formula, method, estimated Eg(first layer) [eV]
Al0.8125Ga0.1875As0.4375Sb0.5625/ZnSe0.875Te0.125 on AlP0.5Sb0.5(110), ML-HSE06 + SOC, 1.24
interface of AlGaN (Al content 18.75%) with In0.25Al0.625Ga0.125N on GaN(0001), ML-HSE06 + SOC, 3.59
GaSb/GaAs0.125Sb0.875 on AlAs0.375Sb0.625(001), ML-HSE06 + SOC, 0.68
interface of GaAsSb (Sb content 50%) with Al0.0625Ga0.9375As0.625Sb0.375 on AlAs0.75Sb0.25(001), ML-HSE06 + SOC, 0.81
Zn0.3125Mg0.6875S0.0625Se0.9375/In0.4375Ga0.5625As on InP(110), ML-HSE06 + SOC, 3.00
Zn0.1875Cd0.8125Se/ZnSe on Ge(110), ML-HSE06 + SOC, 1.43
interface of MgS0.4375Se0.4375Te0.125 with AlAsSb (Sb content 87.5%) on In0.4375Al0.5625As(110), ML-HSE06 + SOC, 3.23
interface of InPSb (Sb content 37.5%) with InAlAs (In content 68.75%) on GaAs(001), ML-HSE06 + SOC, 0.480
interface of GaSb with ZnMgTe (Zn content 87.5%) on InAs(001), ML-HSE06 + SOC, 0.61
interface of MgS with GaAsP (P content 12.5%) on Si0.375Ge0.625(001), ML-HSE06 + SOC, 4.46
interface of Hg0.0625Zn0.375Cd0.5625S0.1875Se0.8125 with In0.0625Al0.9375As0.875Sb0.125 on InAs(110), ML-HSE06 + SOC, 1.26
interface of In0.875Al0.125As0.125P0.875 with In0.5Ga0.5As0.125P0.875 on InP(001), ML-HSE06 + SOC, 1.48
GaN/Al0.25Ga0.75As0.125P0.875 on GaAs0.125P0.875(001), ML-HSE06 + SOC, 2.69
interface of Cd0.9375Mg0.0625S0.5Se0.5 with Hg0.25Mg0.75S0.625Te0.375 on MgSe0.8125Te0.1875(001), ML-HSE06 + SOC, 1.78
interface of SiGe (Ge content 90.625%) with AlGaAs (Al content 81.25%) on GaAs(001), ML-HSE06 + SOC, 0.80
interface of ZnSeTe (Te content 12.5%) with SiGe (Ge content 68.75%) on Ge(110), ML-HSE06 + SOC, 2.06